crystal  method  interfacial energy [J/m^2]
Sr5Si3 on InP(110)  ML-r2SCAN  -0.73